Output of a DFT surrogate for materials that may not exist.

With ML-DFT-r2SCAN, we obtain for Sc4PtGe3 (Pmm2) an absorption of a small sphere in water (700 to 1350 nm) of 6.33 μm²/μm³. Calculations on Nb10TeSe3 (P4mm) with ML-r2SCAN+rVV10 yield an absorption of a small sphere in water (700 to 1350 nm) of 4.35 μm²/μm³. With ML-DFT-r2SCAN, we obtain for Y2Ga3Si2 (C2/m) an absorption of a small sphere in water (700 to 1350 nm) of 3.85 μm²/μm³. With ML-DFT-r2SCAN, we obtain for GaY4S3 (Cmmm, #65) an absorption of a small sphere in water (700 to 1350 nm) of 10.4 μm²/μm³. With ML-DFT-r2SCAN, we obtain for Ru3VSr2 (P63/mmc, #194) an absorption of a small sphere in water (700 to 1350 nm) of 4.08 μm²/μm³. With ML-DFT-r2SCAN, we obtain for Ru3FeBaKAs4 (Pmm2, #25) an absorption of a small sphere in water (700 to 1350 nm) of 5.51 μm²/μm³. With ML-DFT-r2SCAN, we obtain for GaCu3 (P63/mmc, #194) an absorption of a small sphere in water (700 to 1350 nm) of 1.31 μm²/μm³. With ML-DFT-r2SCAN, we obtain for RhYCa2Sr (P4/mmm, #123) an absorption of a small sphere in water (700 to 1350 nm) of 8.24 μm²/μm³. Calculations on Ca2AgAu6Pb (C2/m) with ML-DFT-r2SCAN yield an absorption of a small sphere in water (700 to 1350 nm) of 4.01 μm²/μm³. With ML-DFT-r2SCAN, we obtain for Zr3TaMg4N8 (R-3m, #166) an absorption of a small sphere in water (700 to 1350 nm) of 12.5 μm²/μm³. With ML-DFT-r2SCAN, we obtain for Ir2Mg5Sr (Immm, #71) an absorption of a small sphere in water (700 to 1350 nm) of 5.68 μm²/μm³. Calculations on In3Ca4Ge (P321, #150) with ML-DFT-r2SCAN yield an absorption of a small sphere in water (700 to 1350 nm) of 4.93 μm²/μm³. With ML-DFT-r2SCAN, we obtain for Ni16Mg3Sm4Li (P-4, #81) an absorption of a small sphere in water (700 to 1350 nm) of 4.16 μm²/μm³. Calculations on Mg2Pd3Zr2 (C2/m, #12) with ML-DFT-r2SCAN yield an absorption of a small sphere in water (700 to 1350 nm) of 5.35 μm²/μm³. Calculations on RhTe2S6 (C2/m) with ML-r2SCAN+rVV10 yield an absorption of a small sphere in water (700 to 1350 nm) of 3.05 μm²/μm³. Calculations on Ga2Pt5Hf (I4/mmm, #139) with ML-DFT-r2SCAN yield an absorption of a small sphere in water (700 to 1350 nm) of 3.80 μm²/μm³. With ML-DFT-r2SCAN, we obtain for Sr8AlCu4GePt4 (P2/m, #10) an absorption of a small sphere in water (700 to 1350 nm) of 7.52 μm²/μm³. With ML-r2SCAN+rVV10, we obtain for TlAu2Sc2 (P4/mbm, #127) an absorption of a small sphere in water (700 to 1350 nm) of 4.42 μm²/μm³. With ML-DFT-r2SCAN, we obtain for Zn5Al4Mg (P4/mmm, #123) an absorption of a small sphere in water (700 to 1350 nm) of 1.26 μm²/μm³. With ML-DFT-r2SCAN, we obtain for Ca18Ag3Sb3Pd2Au18 (P3m1, #156) an absorption of a small sphere in water (700 to 1350 nm) of 6.00 μm²/μm³. Calculations on PbCu4InTi2 (I4/m, #87) with ML-DFT-r2SCAN yield an absorption of a small sphere in water (700 to 1350 nm) of 5.36 μm²/μm³. Calculations on In4Pd2YBa (Amm2, #38) with ML-DFT-r2SCAN yield an absorption of a small sphere in water (700 to 1350 nm) of 6.01 μm²/μm³. With ML-DFT-r2SCAN, we obtain for CuSc3Ge3 (C2/m, #12) an absorption of a small sphere in water (700 to 1350 nm) of 5.94 μm²/μm³. With ML-DFT-r2SCAN, we obtain for YSi2Sn (P4/mmm, #123) an absorption of a small sphere in water (700 to 1350 nm) of 2.86 μm²/μm³. With ML-DFT-r2SCAN, we obtain for IrV7 (I4/mmm, #139) an absorption of a small sphere in water (700 to 1350 nm) of 3.62 μm²/μm³. Calculations on Cu6Ru4Ba (I-42m, #121) with ML-DFT-r2SCAN yield an absorption of a small sphere in water (700 to 1350 nm) of 3.49 μm²/μm³. With ML-DFT-r2SCAN, we obtain for In2Ag4Y3 (C2/m, #12) an absorption of a small sphere in water (700 to 1350 nm) of 5.87 μm²/μm³. Calculations on Hf6Cu3Si5Ag6Ge (P4/nmm, #129) with ML-DFT-r2SCAN yield an absorption of a small sphere in water (700 to 1350 nm) of 5.32 μm²/μm³. Calculations on ZnAu6Rh5 (Cmmm, #65) with ML-DFT-r2SCAN yield an absorption of a small sphere in water (700 to 1350 nm) of 3.37 μm²/μm³. Calculations on AlTi3Rh2Au2 (Cm, #8) with ML-DFT-r2SCAN yield an absorption of a small sphere in water (700 to 1350 nm) of 4.52 μm²/μm³. With ML-DFT-r2SCAN, we obtain for SnY2 (P63/mmc, #194) an absorption of a small sphere in water (700 to 1350 nm) of 5.84 μm²/μm³. With ML-DFT-r2SCAN, we obtain for Zn2Cu2IrPd2 (C2/m, #12) an absorption of a small sphere in water (700 to 1350 nm) of 3.82 μm²/μm³.